* orthorhombic Lu₂TiO₅ [#63], vacancy on the O sublattice: ML-HSE06 (remark: further charges may be stable) transition level above valence band (0/-1) 4.44 eV
* triclinic Ti₃TeO₈ [#1]: ML-r2SCAN (remark: without LO-TO splitting) top optical phonon 864 cm-1